Approximate values from a learned model for possibly hypothetical materials (not first-principles results)

N_O in Lu3ScO6 (R-3, #148) was studied in ML-r2SCAN with HSE06 band edges (remark: further charges may be stable), where its donor ionization energy (1+/0) equals 4.41 eV.
BiGeSb (P213, #198) was studied in ML-r2SCAN+rVV10, where its atomisation energy per atom equals 2.99 eV per atom.
Within ML-r²SCAN, Ho3Ag2Al9 (P-3m1, #164) is found to have an imaginary part of the dielectric constant due to interband transitions at 0.75 eV of 47.7.
Within ML-r²SCAN, Ni3Pd2Si5 (P21/c, #14) is found to have a C11 of 275 GPa.
The (114) surface plane of ordered MgTe0.75Se0.25 (P-4m2, #115) was studied in ML-r2SCAN+rVV10, where its predicted E_g,surf equals 2.75 eV.
TiV3O9 (Cc, #9) was studied in ML-r2SCAN+U and HSE06, where its refractive index equals 2.15.
Within ML-r²SCAN, Mg6Zn5Ni (Cmmm, #65) is found to have an imaginary part of the dielectric constant due to interband transitions at 0.75 eV of 81.
Within ML-r²SCAN, Na6CrGeAuN5 (P-1) (at 300 K) is found to have an upper cut-off frequency enclosing 50% of the integrated spectral thermal conductivity κ(ω) of 45.5 cm⁻¹.
Ag2InAlSeS3 (P1) was studied in ML-r2SCAN+rVV10, where its atomic volume equals 23.3 Å^3/atom.
Within ML-r2SCAN+rVV10 shifted to the HSE06 gap, C26H18Cl6FeN10S2 (P-1, #2) is found to have an energy at which direct absorption first reaches 10 per micrometre of 3.44 eV.
Within ML-r²SCAN, Zn7Fe2Ni4Pt18 (R-3m, #166) is found to have a total DOS at the Fermi energy of 0.519 per eV per atom.
Within ML-HSE06, BaAuF6 (P-1, #2) is found to have a predicted E_g (with SOC) of 2.55 eV.
YFeMo4Zn2 (P4/mmm, #123) was studied in ML-r²SCAN, where its largest local spin moment inside an integration sphere equals 2.36 μB.
Ag9AsP2 (Cmmm) was studied in ML-r²SCAN, where its minimum unscreened plasma energy over polarizations equals 3.10 eV.
Within ML-r²SCAN, ZrSc3Ta3B15 (Cmmm, #65) is found to have a ħω_p,min of 4.05 eV.
Within ML-r2SCAN with HSE06 band edges, V_Ge in germanium carbide (GeC) (R3, #146) (in the growth regime where the defect forms most readily) (remark: further charges may be stable) is found to have a formation energy E_f of the defect with charge +2 for a Fermi level at the top of the valence band of 3.92 eV.